Approximate values from a learned model (not first-principles results)

Compound, Symmetry, System, Method, E_vac − E_VBM [eV]
Ga2TeS4(100), I4/m, -, ML-r²SCAN, 6.3
Na3NbTe2Se2(110), Fmm2, -, ML-r2SCAN+rVV10, 4.9
ordered Ba1.5Sr1.5MgO4(201), Cm, -, ML-r²SCAN, 3.4
VIn2OsO8(11-1), P21/c, -, ML-r²SCAN, 6.3
Cs2Hg3I8(010), Cm, -, ML-r²SCAN, 6.3
SrMgS2(110), P4/mmm, -, ML-r²SCAN, 4.7
K2WO3(SeO3), Pnma, (001) surface, ML-r²SCAN, 6.1
NaInTe2, I4/mcm, (110) surface, ML-r²SCAN, 4.3